# Properties predicted by machine learning

## BaAl₄O₇ [Pmn2₁, no. 31], K at the Ba position (KBa)
ML-hybrid DFT (HSE06) results
remark: further charges may be stable
(−/0) level relative to the valence band maximum: 0.82 eV

## KRb₂Be₆In₃Te₁₂ [I4̄2m, no. 121], In vacancy (VIn)
ML-r²SCAN+rVV10 with HSE06 band edges results
remark: further charges may be stable
(−/0) level relative to the valence band maximum: 0.57 eV

## SrDy₂S₄ [Pnma, no. 62], Dy vacancy (VDy)
ML-r²SCAN with HSE06 band edges results
remark: further charges may be stable; 4f levels left out
(−/0) level relative to the valence band maximum: 0.87 eV

## SiSeS [Cmmm, no. 65], P at the Si position (PSi)
ML-r²SCAN+rVV10 with HSE06 band edges results
remark: further charges may be stable
(−/0) level relative to the valence band maximum: 1.86 eV

## Mg₃Zn₃Se₂O₁₂ [Ia3̄d, no. 230], N at the Se position (NSe)
ML-r²SCAN with HSE06 band edges results
remark: further charges may be stable
(−/0) level relative to the valence band maximum: 2.03 eV

## HgBe₂S₃ [Fdd2, no. 43], In at the Be position (InBe)
ML-r²SCAN with HSE06 band edges results
remark: further charges may be stable
(−/0) level relative to the valence band maximum: 2.69 eV

## Hf₂TeS₆ [C2/m, no. 12], Ir at the Hf position (IrHf)
ML-hybrid DFT (HSE06) results
remark: further charges may be stable
(−/0) level relative to the valence band maximum: 0.67 eV

## TlPuBr₆ [R3̄, no. 148], H interstitial defect (Hᵢ)
ML-r²SCAN+rVV10 with HSE06 band edges results
remark: further charges may be stable
(−/0) level relative to the valence band maximum: 1.45 eV

## YCrF6 [R-3], O on F's site
ML-DD-RSH-CAM results
remark: further charges may be stable
(−/0) level relative to the valence band maximum: 6.37 eV

## Mg2HfO4 [Imma], Ta on Hf's site
ML-hybrid DFT (HSE06) results
remark: further charges may be stable
(−/0) level relative to the valence band maximum: 5.51 eV

## ZnAl₂Se₂S₂ [P1, no. 1], Co at the S position (CoS)
ML-DD-RSH-CAM results
remark: further charges may be stable
(−/0) level relative to the valence band maximum: 3.07 eV

## ZnSiP₂ (zinc silicon diphosphide) [I4̄2d, no. 122], Al at the Si position (AlSi)
ML-r²SCAN with HSE06 band edges results
remark: further charges may be stable
(−/0) level relative to the valence band maximum: 0.03 eV

## Na₂AgSbMo₂O₉ [P3, no. 143], N at the O position (NO)
ML-r²SCAN with HSE06 band edges results
remark: further charges may be stable
(−/0) level relative to the valence band maximum: 1.10 eV

## YLiSe₂ [P2₁2₁2₁, no. 19], Cl at the Se position (ClSe)
ML-r²SCAN with HSE06 band edges results
remark: further charges may be stable
(−/0) level relative to the valence band maximum: 2.77 eV

## SiP [Cmc21], P vacancy
ML-hybrid DFT (HSE06) results
remark: further charges may be stable
(−/0) level relative to the valence band maximum: 0.71 eV

## Ba₁₅Ga₄Sn₆N₂₀ [C2/c, no. 15], Sb at the N position (SbN)
ML-r²SCAN with HSE06 band edges results
remark: further charges may be stable
(−/0) level relative to the valence band maximum: 1.50 eV